Provenance: each value below was estimated by a machine-learned model emulating the named method, and none was calculated or measured. Some random noise has been added.

The complex binding energy for neutral pair from neutral constituents (positive if bound) obtained with surrogate HSE06 for the Ni_i-Va_F associate in cubic calcium fluoride is 1.6 eV.
Entry for the defect in diamond-cubic Ge (Fd-3m) made by adding Au at an interstitial site to the SiV cluster (remark: all defects neutral): surrogate HSE06 interstitial-to-cluster binding energy = 5.17 eV.
The value we adopt for the surrogate HSE06 association energy (energy released on pairing) for neutral defects of a Li substitutional on Ga neighboring a Ta substitutional on In (Li_Ga–Ta_In) in InGaZnO₄ (P2/m, an ordered alloy) is 4.26 eV.
If surrogate r2SCAN+rVV10 is used for Sn(100) on NbN(001) with a sheet density of 1.2e15 H atoms per cm² trapped beneath the film (remark: this method has passed no lab check, and failed one on pairs that react), the resulting relaxed work of separation is 0.7 J/m^2.
With surrogate r2SCAN, the relaxed work of separation for a film of Ga(010) on TaB(111) with 8.6e14 F atoms per square centimetre at the interface (remark: not checked against measurements) is 1.1 J/m^2.
Checked the surrogate r2SCAN interface segregation energy (lowest-energy interface site minus semiconductor bulk site) for substitutional Te at the boundary between SiGe(100) and a film of V3Si (remark: an idealized interface) and got -2.0 eV.
We report the surrogate HSE06 interstitial binding energy (relative to the existing neutral cluster and a distant neutral interstitial, positive if bound) for one Ru atom in an interstitial position trapped by a vacancy whose nearest neighbours include one Bi in diamond cubic Si as 3.2 eV.
The surrogate r2SCAN data give the segregation energy (best interface site versus semiconductor bulk, negative values favour pile-up) for an interstitial Ag atom in the interfacial region of Tl/SiGe(110) (remark: an idealized interface) as about -2.1 eV.
Turning to an interstitial Ta atom at the plane of contact between Ca5Ge3 (relaxed from COD 1525750) and SiGe(100) (remark: an idealized interface), the surrogate r2SCAN interfacial dopant segregation energy amounts to about -0.87 eV.
With surrogate r2SCAN, the interfacial dopant segregation energy for one Ti atom in an interstitial position in the interfacial region of Zn/SiGe(100) (remark: an idealized interface) is -1.72 eV.
